Calculated results with some random noise added

We ran approximate HSE06 on the In–Cr complex (In$_{Si}$–Cr$_{i}$) in diamond cubic silicon in #227 and found that its pair binding energy (positive means attraction) for Fermi level in the middle of the gap is 0.6 eV. When the B–Mg complex (B$_{Si}$–Mg$_{Si}$) in α-quartz silica in #154 is calculated with approximate HSE06 (remark: the host may rearrange around B_Si–Mg_Si(+2); the host may rearrange around Mg_Si(+1); a lower state of Mg_Si(+1) may be missing), the pair binding energy (positive means attraction) for Fermi level at the valence band maximum is 1.79 eV. We ran approximate HSE06 on Ba on Hf's site next to Y on Hf's site in monoclinic HfO2 in P21/c (remark: the host may rearrange around Ba_Hf–Y_Hf(+2); Ba_Hf–Y_Hf(0) has rearranged away from the named sites; the host may rearrange around Ba_Hf–Y_Hf(0)) and found that its E$_{CBM}$ - E(2+/0) is 5.14 eV. We ran approximate HSE06 on the Mg–H complex (Mg$_{Zr}$–H$_{i}$) in baddeleyite (zirconia) (remark: the host may rearrange around Mg_Zr–H_i(+1)) and found that its pair binding energy (positive means attraction) for Mg$_{Zr}$ (q = 0) + H$_{i}$ (q = +1) -> (Mg$_{Zr}$–H$_{i}$) (q = +1) is 0.73 eV. When the Mg–Mg complex (Mg$_{Al}$–Mg$_{Al}$) in theta-alumina is calculated with approximate HSE06, the pair binding energy (positive means attraction) for Mg$_{Al}$ (q = 0) + Mg$_{Al}$ (q = 0) -> (Mg$_{Al}$–Mg$_{Al}$) (q = 0) is -0.23 eV. We ran approximate HSE06 on the P–F complex (P$_{Ge}$–F$_{i}$) in zinc-blende Si$_{0.5}$Ge$_{0.5}$ in #216 (alloy in an ordered configuration) (remark: P_Ge–F_i(+2) can rearrange into a lower defect; at or just beyond a band edge in HSE06) and found that its E(2+/0) - E$_{VBM}$ is 0.13 eV. When diffusion of interstitial Co in bixbyite indium oxide in #206 (charge state +3) is calculated with approximate HSE06 (remark: At the highest saddle the closed shell isn't the lowest electronic state; If the spin changes on the way, to 2 unpaired electrons, the barrier in r2SCAN in the smaller cell could be as low as 1.27 eV; If the spin changes on the way, to 4 unpaired electrons, the barrier in r2SCAN could be as low as 1.04 eV; If the spin changes on the way, to 4 unpaired electrons, the barrier in HSE06 could be as low as 0.83 eV), the 3D migration barrier is 2.05 eV. When the Si–vacancy complex (Si$_{C}$–Va$_{C}$) in 4H-silicon carbide is calculated with approximate HSE06 (remark: Si_C–v_C can rearrange into a lower defect), the E(0/-) - E$_{VBM}$ is 3.11 eV. We ran approximate HSE06 on the C–Y complex (C$_{O}$–Y$_{Zr}$) in ordered Hf$_{0.5}$Zr$_{0.5}$O$_{2}$ in #7 (alloy in an ordered configuration) (remark: the host may rearrange around C_O–Y_Zr(+3)) and found that its E(3+/2+) - E$_{VBM}$ is 2.99 eV. When Cu on Zn's site next to F on O's site in wurtzite ZnO in P63mc is calculated with approximate HSE06, the pair binding energy (positive means attraction) for Cu$_{Zn}$ (q = 0) + F$_{O}$ (q = +1) + e⁻ -> (Cu$_{Zn}$–F$_{O}$) (q = 0) is 1 eV. We ran approximate HSE06 on the N–vacancy complex (N$_{O}$–Va$_{Al}$) in rhombohedral lanthanum aluminate in #167 and found that its E(+/3-) - E$_{VBM}$ is 2.29 eV. When Li on Ga's site next to Si on Ga's site in β-Ga2O3 in C2/m is calculated with approximate HSE06, the pair binding energy (positive means attraction) for neutral pair from neutral constituents is 3.39 eV. We ran approximate HSE06 on the C–vacancy complex (C$_{As}$–Va$_{Ga}$) in cubic gallium arsenide (remark: C_As–v_Ga can rearrange into a lower defect; v_Ga can rearrange into a lower defect) and found that its pair binding energy (positive means attraction) for C$_{As}$ (q = -1) + Va$_{Ga}$ (q = -2) -> (C$_{As}$–Va$_{Ga}$) (q = -3) is -0.78 eV.